Estimated by a model fitted to DFT

## α-quartz SiO2, nearest-neighbor pair of interstitial oxygen and magnesium substituting for silicon
ML-HSE06 results
remark: shallow levels aren't counted
thermodynamic charge transition level (+2/+1) from the valence band: 0.98 eV

## bulk 2H-MoS2, Se atom occupying a S site beside an As_Mo substitution
ML-estimated HSE06 results
remark: shallow levels aren't counted
transition level above valence band (0/-1): 0.26 eV

## monoclinic HfO2, Ca on Hf's site next to interstitial Be
ML-predicted HSE06 results
remark: shallow levels aren't counted
energy of the 0/-2 transition above the valence band top: 4.9 eV

## wurtzite ZnO, Zn interstitial next to Sn on the Zn sublattice
surrogate HSE06 results
remark: shallow levels aren't counted
+4/+2 thermodynamic level (from VBM): 1.45 eV

## β-Ga2O3 (space group C2/m), complex of Mo replacing a Ga atom and a K atom at an interstitial site
estimated HSE06 results
remark: shallow levels aren't counted
ε(+4/+3) − E_V: 1.03 eV

## cuprite Cu2O, silicon replacing an oxygen atom next to tellurium on the oxygen site
ML-predicted HSE06 results
remark: shallow levels aren't counted
transition level above valence band (+1/0): 0.57 eV

## Hf0.5Zr0.5O2 in hafnia's polar orthorhombic form, with Hf and Zr in alternate (001) planes, Al replacing a Hf atom paired with substitutional Ca on the Hf sublattice
estimated HSE06 results
remark: shallow levels aren't counted
transition level above valence band (+1/0): 0.71 eV

## monoclinic ZrO2, one Ta atom in place of a host Zr atom next to Be at a site normally held by Zr
ML-predicted HSE06 results
remark: shallow levels aren't counted
position of the +2/+1 level above the VBM: 0.62 eV

## rock-salt MgO, fluorine replacing an oxygen atom paired with an extra, interstitial iron atom
ML-HSE06 results
remark: shallow levels aren't counted
ε(+3/+2) referenced to the valence band edge: 2.22 eV

## diamond-cubic Ge, complex of Sn substituting for Ge and the Au_Ge substitutional defect at nearest-neighbour separation
ML-estimated HSE06 results
remark: shallow levels aren't counted
ε(0/-1) − E_V: 0.21 eV

## HfSiO4 (space group I41/amd), In replacing a Si atom paired with Zr substituting for Si
ML-estimated HSE06 results
remark: shallow levels aren't counted
-1/-2 ionization level above the VBM: 6.95 eV

## silicon, Se at a Si site beside Pd substituting for Si
estimated HSE06 results
remark: shallow levels aren't counted
position of the +1/0 level above the VBM: 0.71 eV